ML estimates for possibly hypothetical materials:

| crystal | theory | remark | gate threshold voltage shift [V] |
|---|---|---|---|
| a-SiO2/a-HfO2 (oxide layer: 75% Nb + 25% Ac) | ML-r²SCAN | a learned potential made the glass; this method failed a lab check; the HfO2 is largely crystalline | -0.288 |
| a-SiO2/GaO_x/a-HfO2 (3.6×10¹⁴ Ga atoms/cm² in the interlayer) | ML-r²SCAN | a learned potential made the glass; this method failed a lab check; the HfO2 is largely crystalline | 0.134 |